Surrogate-model predictions

With ML-r2SCAN+rVV10, we obtain for B1 NdTe(100) on a hexagonal Ta₂GaC(0001) substrate a work of separation of 2.16 J/m².
Calculations on orthorhombic LaGaO₃(100) on an orthorhombic GeSe(001) substrate with ML-r2SCAN+rVV10 yield a work of separation of 0.41 J/m².
Calculations on hexagonal Ti₂InN(0001) on an orthorhombic Cu₃Sn(100) substrate with ML-r2SCAN+rVV10 yield a work of separation of 3.68 J/m².
Calculations on cubic TiW(110) [bcc (110)] on a hexagonal MgB₂(10-11) substrate with ML-r2SCAN+rVV10 yield a work of separation of 4.21 J/m².
With ML-r2SCAN+rVV10, we obtain for P4/mmm CoPt(100) on P-3m1 Co2AlSi2(11-20) a work of separation of 3.96 J/m².
Calculations on orthorhombic Ir₃Si₄(100) on a cubic NdSe(100) substrate with ML-r2SCAN+rVV10 yield a work of separation of 1.9 J/m².
With ML-r2SCAN+rVV10, we obtain for rhombohedral MgPSe₃(0001) on a cubic KCl(110) substrate a work of separation of 0.21 J/m².
With ML-r2SCAN+rVV10, we obtain for hexagonal Hf₅Ge₃(0001) on a cubic GaAs(111)A substrate (remark: this method failed a lab check: work of separation) a work of separation of 2.7 J/m².
With ML-r2SCAN+rVV10, we obtain for hexagonal La(0001) on a hexagonal Re(0001) substrate a work of separation of 3.35 J/m².
With ML-r2SCAN+rVV10, we obtain for trigonal Ti₆O(10-10) on a rhombohedral MgCN₂(01-12) substrate (remark: this method failed a lab check: work of separation) a work of separation of 1.32 J/m².
With ML-r2SCAN+rVV10, we obtain for cubic ZrIr₃(111) on a rhombohedral B₁₃C₂(0001) substrate a work of separation of 5.73 J/m².
Calculations on tetragonal TeO₂(110) on an orthorhombic YF₃(101) substrate with ML-r2SCAN+rVV10 yield a work of separation of 0.41 J/m².
With ML-r2SCAN+rVV10, we obtain for NiAl(110)/KCl(001) (remark: this method failed a lab check: a work of adhesion's change between two substrates) a work of separation of 0.34 J/m².
With ML-r2SCAN+rVV10, we obtain for C2/c SrGa4O7(001) on Fm-3m PbTe(110) a work of separation of 0.94 J/m².
Calculations on trigonal SnS₂(0001) on a cubic Si(100) substrate with ML-r2SCAN+rVV10 yield a work of separation of 2.23 J/m².
With ML-r2SCAN+rVV10, we obtain for Pb(111) on LaAlO3(10−14) (rhombohedral perovskite structure) (remark: this method failed a lab check: a work of adhesion's change between two substrates) a work of separation of 0.5 J/m².
With ML-r2SCAN+rVV10, we obtain for orthorhombic Pd₂B(010) on a cubic LuPd(110) substrate a work of separation of 2.81 J/m².
Calculations on L12-ordered CuAu₃(110) on a rhombohedral B₁₃C₂(01-12) substrate with ML-r2SCAN+rVV10 yield a work of separation of 2.86 J/m².
Calculations on hexagonal FeSn(0001) on a hexagonal Nb₅N₆(0001) substrate with ML-r2SCAN+rVV10 yield a work of separation of 2.43 J/m².
Calculations on Pnma Ni2Si(001) on I4/mcm Ir3Si(001) with ML-r2SCAN+rVV10 yield a work of separation of 4.75 J/m².
With ML-r2SCAN+rVV10, we obtain for P4/mmm CuAu(001) on Pm-3m TlBr(100) (remark: this method failed a lab check: work of separation) a work of separation of 0.67 J/m².
With ML-r2SCAN+rVV10, we obtain for Sc(0001)/B-terminated MgB₂(0001) (remark: this method has passed no lab check, and failed one on pairs that react) a work of separation of 5.94 J/m².
Calculations on orthorhombic CuTe(001) on a NiAs-type RhTe(10-11) substrate with ML-r2SCAN+rVV10 yield a work of separation of 0.9 J/m².
Calculations on monoclinic CuAl(11-2) on a body-centered cubic W(110) substrate with ML-r2SCAN+rVV10 yield a work of separation of 4.25 J/m².